Throughout this document, values are a machine-learned model's estimates of what the named functional would produce, not calculations or measurements. Some random noise has been added.

In surrogate r2SCAN, the segregation energy per atom (most stable interface position minus a position inside the semiconductor) associated with a single hafnium interstitial at the junction of Mo2B and Si (001) (remark: an idealized interface) is -2.5 eV.
What does surrogate r2SCAN give for the interface segregation energy of substitutional carbon on the Ge site at the buried interface of Os (hcp)-covered Ge (001) (remark: an idealized interface)? about -1.70 eV.
Surrogate r2SCAN puts the segregation energy (best interface site versus semiconductor bulk, negative values favour pile-up) for indium occupying one Si site at the Si (001) face beneath a layer of NbS (relaxed from COD 1539266) (remark: an idealized interface) at about -2.5 eV.
For an extra vanadium atom between lattice sites located at the Si (110)/SrGe (relaxed from COD 2311053) boundary (remark: an idealized interface), surrogate r2SCAN gives the interface segregation energy (lowest-energy interface site minus semiconductor bulk site) as -1.2 eV.
Density functional theory with surrogate r2SCAN puts the interfacial segregation energy (energy at the preferred interface site, taking the semiconductor interior as zero) for substitutional aluminum at the interface of Ge (110) with an overlayer of Li (remark: an idealized interface) at -0.98 eV.
If surrogate r2SCAN is used for an extra hafnium atom between lattice sites in the interfacial region of Hf5Si3/Ge (001) (remark: an idealized interface), the resulting segregation energy (energy change on moving the dopant from inside the semiconductor to its most stable interface site) is -3.4 eV.
